Estimates for ideal, clean interfaces

{"formula": "cubic CsPbBr3(110) with a cubic Mo3Ge(110) overlayer", "xc": "ML-estimated r²SCAN+rVV10", "remark": "this method failed a lab check: work of separation", "work of interfacial separation [J/m^2]": 1.62}
{"formula": "Cu3Au(111) on a rock salt-structured KCl(110) substrate", "xc": "ML-estimated r²SCAN+rVV10", "remark": "this method failed a lab check: a work of adhesion's change between two substrates", "work of separation (WoS) [J/m^2]": 0.47}
{"formula": "P4/mmm TaRu(110) on Fm-3m Ir2P(110)", "xc": "ML-estimated r²SCAN+rVV10", "work of interfacial separation [J/m^2]": 5.13}
{"formula": "rhombohedral Pt2Te3(0001) with a hexagonal WC(10-10) overlayer", "xc": "ML-estimated r²SCAN+rVV10", "work of interfacial separation [J/m^2]": 0.94}
{"formula": "W(110) on an Al-terminated 211 MAX-structured Ti2AlN(0001) substrate", "xc": "ML-estimated r²SCAN+rVV10", "remark": "this method has passed no lab check, and failed one on pairs that react", "work of separation (WoS) [J/m^2]": 4.77}
{"formula": "CsCl-type NdZn(110) with an orthorhombic W2C(010) overlayer", "xc": "ML-estimated r²SCAN+rVV10", "work of interfacial separation [J/m^2]": 3.59}
{"formula": "R-3m RbSmS2(10-14) on Fd-3m ZnGa2O4(110)", "xc": "ML-estimated r²SCAN+rVV10", "work of interfacial separation [J/m^2]": 0.95}
{"formula": "PbFCl-type NdOCl(001) with a cubic GaSb(100) overlayer", "xc": "ML-estimated r²SCAN+rVV10", "work of interfacial separation [J/m^2]": 0.21}
{"formula": "monoclinic TaSb2(10-1) with a cubic RuAl(100) overlayer", "xc": "ML-estimated r²SCAN+rVV10", "work of interfacial separation [J/m^2]": 3.87}
{"formula": "orthorhombic CrB(021) with a hexagonal Co(10-10) overlayer", "xc": "ML-estimated r²SCAN+rVV10", "work of interfacial separation [J/m^2]": 5.77}
{"formula": "rhombohedral Bi2Se3(0001) with a cubic Fe(100) overlayer", "xc": "ML-estimated r²SCAN+rVV10", "remark": "this method failed a lab check: work of separation", "work of interfacial separation [J/m^2]": 1.71}
{"formula": "orthorhombic Ti6Ge5(010) with a cubic ZrMo2(110) overlayer", "xc": "ML-estimated r²SCAN+rVV10", "work of interfacial separation [J/m^2]": 4.65}
{"formula": "P4/mbm Ta3B2(100) on P-3m1 SrMg2N2(10-11)", "xc": "ML-estimated r²SCAN+rVV10", "remark": "this method failed a lab check: work of separation", "work of interfacial separation [J/m^2]": 2.19}
{"formula": "wurtz-stannite Cu2ZnSiS4(010) with a tetragonal Cr5B3(112) overlayer", "xc": "ML-estimated r²SCAN+rVV10", "remark": "this method failed a lab check: work of separation", "work of interfacial separation [J/m^2]": 2.41}
{"formula": "antiperovskite Na3OCl(100) with a cubic Ir3Ge7(100) overlayer", "xc": "ML-estimated r²SCAN+rVV10", "remark": "this method failed a lab check: work of separation", "work of interfacial separation [J/m^2]": 1.26}
{"formula": "orthorhombic Cu2GeTe3(101) with a B2 TbMg(100) overlayer", "xc": "ML-estimated r²SCAN+rVV10", "work of interfacial separation [J/m^2]": 2.46}